Crystal  Method  Remark  Work of separation W_sep [J/m^2]
P63/mmc Mg(0001) on Imma MgB7(011)  ML-r2SCAN+rVV10  this method failed a lab check  2.30
half-Heusler YNiSb (110) on a cubic BeS (111)B substrate  ML-r2SCAN+rVV10  this method failed a lab check  1.29
CdSb-type ZnAs (100) on a tetragonal W5Si3 (110) substrate  ML-r2SCAN+rVV10  this method failed a lab check  2.42
I4/mmm MoSi2(001) on R-3c Ba3W2O9(11-23)  ML-r2SCAN+rVV10  this method failed a lab check  0.96
P6/mmm NbB2(11-20) on R-3c Al2O3(01-12), fit 3  ML-r2SCAN+rVV10  this method failed a lab check  1.55
hexagonal PtSb (10-11) on a rhombohedral CrI3 (0001) substrate  ML-r2SCAN+rVV10  this method failed a lab check  0.53
P63/mmc MoSe2(0001) on P63mc AlN(11-20)  ML-r2SCAN+rVV10  this method failed a lab check  0.42
orthorhombic PtGe (101) on a hexagonal MoS2 (0001) substrate  ML-r2SCAN+rVV10  this method failed a lab check  0.63
cubic SrSe (100) on a tetragonal CuInS2 (110) substrate  ML-r2SCAN+rVV10  this method failed a lab check  0.50
Cmcm CaAg(010) on Fm-3m Cs2PbCl6(111)  ML-r2SCAN+rVV10  this method failed a lab check  2.46
cubic TiIr3 (110) on a trigonal Te (10-10) substrate  ML-r2SCAN+rVV10  this method failed a lab check  3.18
Fd-3m Si(100) on C2/c BeP2(110)  ML-r2SCAN+rVV10  this method failed a lab check  1.69